A fitted model's guesses for real and hypothetical materials (not calculations)

Task: estimate the ML-r²SCAN result for non-crystalline Hf₀.₈₆Y₀.₁₄O₁.₉₃ (remark: a learned potential made the glass).
Answer: low-frequency dielectric constant 19.2

Q: What does ML-r²SCAN give for Ca₂LaInTe₄ (110) (I4/mmm)?
A: The surface energy is 0.32 J m-2.

Task: estimate the ML-r²SCAN result for Cu₂B₂TeS₃ (001) (C2).
Answer: ionization energy 5.06 eV

Q: What does ML-r²SCAN+rVV10 give for the (111) surface of La2Pt2Ag (C2/c)?
A: The WF is 3.06 eV.

Q: What does ML-r²SCAN+rVV10 give for amorphous Sb6Ge11Se83 (remark: a learned potential made the glass)?
A: The volumetric mass density is 4.35 g cm⁻³.

Task: estimate the ML-r²SCAN+U result for BaSrLaWO6 (P-1).
Answer: effective mass of a hole (m*h) 5.8 m_e

Task: estimate the ML-RPBE result for the (111) surface of VB (vanadium monoboride) (Cmcm).
Answer: RPBE-calculated oxygen adsorption energy ΔE_O* -1.45 eV

Task: estimate the ML-r²SCAN result for the (010) surface of IrPdPt3 (P-1).
Answer: WF 5.34 eV

Task: estimate the ML-r²SCAN with HSE06 band edges result for Ru2B3 on AlGaN2(10-10) (remark: this method failed a lab check).
Answer: n-type Schottky barrier height 1.69 eV

Task: estimate the ML-r²SCAN+rVV10 with HSE06 band edges result for a P-62m sodium peroxide (10-10)/P2₁2₁2₁ silver metasilicate (011) heterostructure.
Answer: barrier height for holes going from NaO to Ag₂SiO₃ 0.00 eV

Task: estimate the ML-r²SCAN result for an amorphous SiO₂–HfO₂ dielectric stack incorporating a layer of Mo–Tl–O with cation fractions of 50% Mo and 50% Tl (remark: a learned potential made the glass; this method failed a lab check; the HfO2 is largely crystalline).
Answer: Vt shift -0.777 V

Task: estimate the ML-r²SCAN result for RhSbS (P2₁3).
Answer: me* 2.34 m_e

Q: What does ML-r²SCAN give for La3SnPt2 (R-3c)?
A: The formation enthalpy is -1.12 eV per atom.

Q: What does ML-r²SCAN+rVV10 give for Rb₃BiS₃ (100) (P2₁3)?
A: The surface energy is 0.30 J m-2.

Q: What does ML-r²SCAN+U give for CuPdO₂ (Pmna) (at 300 K)?
A: The lattice contribution to thermal conductivity in the isotopically pure limit is 61 W/(m·K).

Task: estimate the ML-r²SCAN+rVV10 with HSE06 band edges result for the zinc (0001)/calcium oxide (110) interface.
Answer: n-type Schottky barrier height 1.87 eV